At the ML-r2SCAN+rVV10 level, the CuAu (101)/N-terminated ε-TaN-type TaN (11−21) interface (remark: this method failed a lab check) shows a reversible work per unit area to separate the interface into two free surfaces of 2.2 J/m2. According to ML-r2SCAN+rVV10, amorphous Al47B35Sn18 oxide (remark: a learned potential made the glass) has a mass density (ρ) of 3.6 g/cm^3. At the ML-r2SCAN, quasi-harmonic to first order level, rhombohedral AlMn2Rh3Se8 (space group R-3m) shows a r²SCAN orientation-averaged coefficient of linear thermal expansion at room temperature of 7 ppm/K. According to ML-r2SCAN+rVV10 with HSE06 band edges, Ccce AuSn4(010) on I4/mmm Na2HgO2(001) (remark: this method failed a lab check) has a φ_Bn of 1.2 eV.